# Values estimated by a neural network

With ML-r2SCAN, we obtain for tetragonal Ni₄Ir₃ intermetallic [I4/mmm] a shear modulus of 141 GPa.